{"compound": "amorphous boron hafnium oxide (B0.82Hf0.18O1.59)", "method": "ML-r²SCAN", "remark": "a learned potential made the glass", "static k value": 5.6}
{"compound": "Ni17O24", "space_group": "P2/m", "method": "ML-r2SCAN+U", "estimated energy gap [eV]": 0.5}
{"compound": "Pb–a-HfSiO4 interface, interfacial oxygen 2 nm⁻²", "method": "ML-r²SCAN", "remark": "a learned potential made the glass; this method failed a lab check", "effective gate work function φm,eff [eV]": 4.7}
{"compound": "hexagonal zirconium", "space_group": "No. 194", "system": "dilute Zn solute", "method": "ML-r²SCAN", "solution energy referenced to the solute's elemental chemical potential [eV]": -0.1}
{"compound": "P6/mmm HfB2(0001) on F-43m CdSe(110)", "method": "ML-r2SCAN+rVV10 with HSE06 band edges", "remark": "this method failed a lab check", "electron barrier height [eV]": -0.4}
{"compound": "Pm-3m BaZrO3(100) on F-43m AlAs(110)", "method": "ML-r2SCAN+rVV10 with HSE06 band edges", "band offset VBM(BaZrO3) − VBM(AlAs) [eV]": -2.5}
{"compound": "InxAl1−xP (x = 0.5625)/Ge heterostructure, strained to InAs (110)", "method": "ML-HSE06 + SOC", "remark": "this method failed a lab check", "band offset VBM(In0.5625Al0.4375P) − VBM(Ge) [eV]": -1.1}
{"compound": "monoclinic Li2ZrTe3", "space_group": "No. 12", "system": "(101) slab, from the bulk band edges", "method": "ML-r2SCAN+rVV10", "IP [eV]": 5.0}
{"compound": "fcc Cu(110) on top of orthorhombic ScAlN2(110) [wurtzite (10-10)]", "method": "ML-r2SCAN+rVV10 with HSE06 band edges", "remark": "this method failed a lab check", "electron barrier height [eV]": 2.0}
{"compound": "CaTi–a-HfO2 interface", "method": "ML-r²SCAN", "remark": "a learned potential made the glass; this method failed a lab check", "effective gate work function φm,eff [eV]": 3.3}
{"compound": "Mg4Al", "space_group": "C2/m", "system": "(001) surface", "method": "ML-r²SCAN", "E_vac − EF [eV]": 3.7}
{"compound": "monoclinic Sr2AlGeRu2Cl10", "space_group": "No. 13", "system": "(010) slab", "method": "ML-r²SCAN", "E_surf [J/m2]": 0.2}